Estimates, from a fitted model

# ML-estimated atomic volume Ω [Å³]
Sr2Pd(NO4)2: 14.16
H0.9Cs0.1MgN: 12.07
In3TiMo3Cl3O14: 16.96
Tl2HgAs4H16S20: 18.70
TbCu4Pd (F-43m): 14.79
InLuSi: 21.0
Ce7O4S8V: 20.4
Cs3Zn4P12O36: 15.27